Rough figures, taken from calculations and perturbed at random

When the Ti_Si-N_i complex in 4H-SiC is calculated with approximate HSE06 (remark: Ti_Si–N_i can rearrange into a lower defect; N_i can rearrange into a lower defect), the binding energy with the Fermi level at the conduction band's bottom is 1.52 eV.
We ran approximate HSE06 on Zr on the Hf sublattice in the first coordination shell of the Ta-on-Hf substitution in monoclinic HfO2 and found that its pair binding energy at total charge 0 is -0.35 eV.